Surrogate-model predictions

- AlSb (110) on a ZnGa2O4 (110) substrate: ML-r2SCAN+rVV10 ideal work of separation 1.61 J m⁻²
- Zr (0001) on a Ta2C (0001) substrate: ML-r2SCAN+rVV10 ideal work of separation 5.02 J m⁻²
- In (101) on a Rb2P3 (111) substrate: ML-r2SCAN+rVV10 (remark: this method failed a lab check: work of separation) ideal work of separation 0.49 J m⁻²
- Pm-3m ScRh3(110) on Pnma SrNbO3(010): ML-r2SCAN+rVV10 ideal work of separation 3.1 J m⁻²
- Cu6Sn5 (001) on a SrTiO3 (100) substrate: ML-r2SCAN+rVV10 (remark: this method failed a lab check: work of separation) ideal work of separation 0.87 J m⁻²
- CrBr3 (0001) on a Mg2Sn (111) substrate: ML-r2SCAN+rVV10 ideal work of separation 0.33 J m⁻²
- C49-structured TiSi2 (111) covered by Ca (111): ML-r2SCAN+rVV10 (remark: this method has passed no lab check, and failed one on pairs that react) ideal work of separation 2.25 J m⁻²
- Na(110) on HfSiO4(100) (zircon structure): ML-r2SCAN+rVV10 (remark: this method failed a lab check: a work of adhesion's change between two substrates) ideal work of separation 0.68 J m⁻²
- LaSn3 (100) on a CaSe (100) substrate: ML-r2SCAN+rVV10 (remark: this method failed a lab check: work of separation) ideal work of separation 0.65 J m⁻²
- InBi (001) on a hexagonal Co (0001) substrate: ML-r2SCAN+rVV10 ideal work of separation 1.19 J m⁻²
- ScPd3 (100) on a Hf2Si (001) substrate: ML-r2SCAN+rVV10 ideal work of separation 4.78 J m⁻²
- Im-3m V(111) on Fm-3m SrF2(111): ML-r2SCAN+rVV10 (remark: this method failed a lab check: work of separation) ideal work of separation 1.59 J m⁻²
- Co2MnSi (211) on a VH2 (111) substrate: ML-r2SCAN+rVV10 ideal work of separation 2.85 J m⁻²
- TiAl (101) on a LaB6 (111) substrate: ML-r2SCAN+rVV10 ideal work of separation 3.42 J m⁻²
- Nb3Si (100) on a monoclinic BiVO4 (010) substrate: ML-r2SCAN+rVV10 (remark: this method failed a lab check: work of separation) ideal work of separation 2.65 J m⁻²
- Ca4As2O (001) on a SiC (110) [F-43m] substrate: ML-r2SCAN+rVV10 ideal work of separation 1.76 J m⁻²